Values estimated by a neural network for materials that may not exist (not first-principles results)

We ran ML-r2SCAN+U+rVV10 on the (001) triclinic Cs2Ni5Mn2Ga2O14 surface in P-1 and found that its valence band maximum below the vacuum level is 2.62 eV.
When a-Ta0.51Al0.28Bi0.14Ti0.07Ox is calculated with ML-r2SCAN with HSE06's shift (remark: a learned potential made the glass; this method failed a lab check), the estimated optical gap E_opt from Tauc extrapolation is 4.41 eV.
When the ZrH2(101) (I4/mmm)/GdVO4(110) (I4_1/amd) interface is calculated with ML-r2SCAN+rVV10 with HSE06 band edges (remark: this method failed a lab check; 4f levels left out), the n-type SBH is 0.45 eV.
When Pnma SrRuO3(010) on Ibam SiSe2(110) is calculated with ML-r2SCAN+rVV10 with HSE06 band edges (remark: this method failed a lab check), the n-type SBH is 0.19 eV.